Crystal, Space group, Theory, Reflectance (550 nm) [%]
BaScAu, P4/nmm, ML-DFT-r2SCAN, 50